# Surrogate-model predictions for possibly hypothetical materials

According to ML-DFT-r2SCAN, monoclinic HfCr2Na2S6 (C2/m, #12) (at T = 300 K) has a lattice thermal conductivity κ_pure of isotopically pure material of 3.8 W/m·K.
At the ML model of a dielectric-dependent hybrid+SOC level, the junction between β-In0.5Al1.5O3 and β-Al1.25In0.5Ga0.25O3, pseudomorphic on β-AlGaO3(010) (remark: this method failed a lab check) shows a conduction band offset of β-Al1.25In0.5Ga0.25O3 with respect to β-Al1.5In0.5O3 of -0.45 eV.